Neural-network predictions (not simulated directly).

We ran ML-r2SCAN+rVV10 with HSE06 band edges on a vacant tellurium site in Fe8 K5 Te10 (I4/m, No. 87) (growth conditions giving the lowest defect formation energy) (remark: further charges may be stable) and found that its formation energy with Fermi level in mid gap is 2.11 eV.
We ran ML-r2SCAN with HSE06 band edges on oxygen-site chlorine in Hf1 Nb3 O6 (R-3, No. 148) (growth conditions giving the lowest defect formation energy) (remark: further charges may be stable) and found that its formation energy with Fermi level in mid gap is 1.72 eV.
When Nb on W's site in Ba3SrZn2W2O12 (R3m) (in the growth that favours it most) is calculated with ML-r2SCAN with HSE06 band edges (remark: further charges may be stable), the formation energy with Fermi level in mid gap is 0.38 eV.
We ran ML-r2SCAN with HSE06 band edges on a vacant oxygen site in ordered Sr0.8Ca0.2O (P2/m, No. 10) (growth conditions giving the lowest defect formation energy) (remark: further charges may be stable) and found that its formation energy with Fermi level in mid gap is -0.66 eV.
When antimony-site nitrogen in Pa3 Rh3 Sb4 (I-43d, No. 220) (growth conditions giving the lowest defect formation energy) is calculated with ML-r2SCAN with HSE06 band edges (remark: further charges may be stable), the formation energy with Fermi level in mid gap is 3.81 eV.
We ran an ML model of the study of a defect (r2SCAN+rVV10, against HSE06's band edges) on interstitial hydrogen in Al1 Be3 Cu1 Hg3 Te8 (P-4, No. 81) (remark: further charges may be stable) and found that its defect's formation energy in mid-gap, under the growth that favours it is 1.73 eV.
We ran ML-r2SCAN+rVV10 with HSE06 band edges on selenium-site arsenic in Hf1 Se3 Tl2 (P2_1/m, No. 11) (growth conditions giving the lowest defect formation energy) (remark: further charges may be stable) and found that its formation energy with Fermi level in mid gap is 0.12 eV.
We ran an ML model of the study of a defect (r2SCAN, against HSE06's band edges) on interstitial cobalt in Ag1 In1 S2 (I-42d, No. 122) (remark: further charges may be stable) and found that its defect's formation energy in mid-gap, under the growth that favours it is 1.34 eV.
We ran ML-r2SCAN with HSE06 band edges on a vacant oxygen site in Mg1 Mn1 O6 Te1 (R-3m, No. 166) (growth conditions giving the lowest defect formation energy) (remark: further charges may be stable) and found that its formation energy with Fermi level in mid gap is 2.05 eV.
We ran ML-r2SCAN+rVV10 with HSE06 band edges on lithium-site gadolinium in Li3 Pb2 Se2 Te6 Y3 (P2_1/c, No. 14) (growth conditions giving the lowest defect formation energy) (remark: further charges may be stable) and found that its formation energy with Fermi level in mid gap is 0.94 eV.
When O on Na's site in NaLiO (P4/nmm) (in the growth that favours it most) is calculated with ML-r2SCAN with HSE06 band edges (remark: further charges may be stable), the formation energy with Fermi level in mid gap is 1.39 eV.
We ran ML-r2SCAN+rVV10 with HSE06 band edges on germanium-site nickel in Ge3 Se18 Si4 Sn8 (Cc, No. 9) (growth conditions giving the lowest defect formation energy) (remark: further charges may be stable) and found that its formation energy with Fermi level in mid gap is 1.05 eV.
We ran ML-r2SCAN+rVV10 with HSE06 band edges on a vacant lithium site in Be1 Li2 Sn1 Te4 (I-42m, No. 121) (growth conditions giving the lowest defect formation energy) (remark: further charges may be stable) and found that its formation energy with Fermi level in mid gap is 0.61 eV.
We ran ML-r2SCAN+rVV10 with HSE06 band edges on a vacant cadmium site in Ag2 Cd1 Se2 Si1 Te2 (Fmm2, No. 42) (growth conditions giving the lowest defect formation energy) (remark: further charges may be stable) and found that its formation energy with Fermi level in mid gap is 0.53 eV.
When arsenic-site germanium in As1 Ca3 Cl3 (Pm-3m, No. 221) (growth conditions giving the lowest defect formation energy) is calculated with ML-r2SCAN+rVV10 with HSE06 band edges (remark: further charges may be stable), the formation energy with Fermi level in mid gap is 0.80 eV.
When oxygen-site chlorine in Cr3 Li2 Mg2 O12 (Pbcn, No. 60) (growth conditions giving the lowest defect formation energy) is calculated with ML-r2SCAN with HSE06 band edges (remark: further charges may be stable), the formation energy with Fermi level in mid gap is 1.12 eV.